Calculated results with some random noise added

With approximate r²SCAN, we obtain for interstitial hydrogen (H_i) diffusion in bcc Ta a migration barrier for 3D percolation of 0.58 eV.
With approximate HSE, we obtain for diffusion of the F_O-V_O complex in tetragonal SnO (charge state +1) a barrier to migration along the (0 0 1) plane of 1.57 eV.
Calculations on interstitial tantalum (Ta_i) diffusion in monoclinic ZrO2 (charge state +5) with approximate r²SCAN (remark: The lowest form's or the saddle's largest moves, in the smaller cell and then in HSE06, add up to over 0.8 Å, so HSE06's value is less sure) yield a migration barrier Em in the [1 0 1] direction of 1.67 eV.
With approximate HSE, we obtain for Al migration by the vacancy mechanism in SiC [F-43m] (3C, on Si's site, paired with a vacancy of Si, charge -2, unpaired electrons: 3) (remark: The lowest form has the vacancy as far from the guest as the definition allows, so they may repel, and be kept together only by the definition; If the spin changes on the way, to 1 unpaired electrons, the barrier in r2SCAN could be as low as 3.68 eV; If the spin changes on the way, to 1 unpaired electrons, the barrier in HSE06 could be as low as 3.61 eV) a migration barrier for 3D percolation of 3.98 eV.